Provenance: each value below was estimated by a machine-learned model emulating the named method, and none was calculated or measured. Some random noise has been added.

For the Zn-on-Ge substitution at the buried interface of amorphous HfO2-covered Ge(001) (remark: an idealized interface; a learned potential made the glass), the dopant segregation energy (positive if the dopant prefers the semiconductor interior to every interface site) expected from surrogate r2SCAN is -0.2 eV.
Modelling a single Pt interstitial where Ni3Sn4 (relaxed from COD 2106093) meets Ge(110) (remark: an idealized interface) with surrogate r2SCAN, one finds that the segregation energy (best interface site versus semiconductor bulk, negative values favour pile-up) is -1.84 eV.
The work of separation (relaxed, with the impurity staying on whichever surface gives the lower energy) obtained with surrogate r2SCAN+rVV10 for V(110)/LiTaO3(10-10) (lithium niobate structure) with 6.4e14 Cr atoms per square centimetre between film and substrate (remark: this method failed a lab check: a work of adhesion's change between two substrates) is about 1.97 J/m2.
Density functional theory with surrogate HSE06 puts the interstitial binding energy (relative to the existing neutral cluster and a distant neutral interstitial, positive if bound) for the complex formed when one O atom in an interstitial position joins the vacancy-centred Zn2V cluster in Ge (Fd-3m) at 2.0 eV.
The surrogate r2SCAN+rVV10 number for the relaxed work of adhesion of Ti(0001) deposited over 5.6 atoms/nm² of S on fluorite-type CaF2(111) (remark: this method failed a lab check: a work of adhesion's change between two substrates) is about 0.6 J/m².
Density functional theory with surrogate r2SCAN puts the relaxed work of separation (cost per unit area of detaching the film, with the impurity on the more favourable face) for an interface holding B at a dose of 2.8e14 cm^-2 between Ag(001) and Mo2N(001) (anti-anatase structure) (remark: not checked against measurements) at about 1.25 J/m².
Modelling the Te_Si substitutional defect at the interface that Si(110) forms with LaGe (remark: an idealized interface) with surrogate r2SCAN, one finds that the interface segregation energy is -2.5 eV.
In the surrogate r2SCAN+rVV10 description of Ga(010) deposited over a sheet density of 9.9e14 O atoms per cm² on molybdenum disilicide-type WSi2(101) (remark: this method has passed no lab check, and failed one on pairs that react), the work of adhesion (energy per area to part the interface into relaxed surfaces, leaving the impurity where the energy is lower) is 1.3 J/m2.
Q: What is the surrogate r2SCAN relaxed film-substrate work of separation for a film of Ag(001) on polar orthorhombic hafnia-type HfO2(210) with S at a dose of 6.1e14 cm^-2 at the interface (remark: not checked against measurements)? A: about 0.6 J/m2.
The predicted solute segregation energy (energy with the dopant at its preferred interface site less that with it in the semiconductor) for an extra Zr atom between lattice sites placed at the NbAl3-on-Si(001) interface (remark: an idealized interface), using surrogate r2SCAN, is about -2.21 eV.
